ML-r²SCAN predicts that Mo5N4Sc in #160 has an E_form of -0.75 eV per atom.
ML-r²SCAN predicts that Au4Ca2InPt3 in #115 has an E_form of -0.57 eV per atom.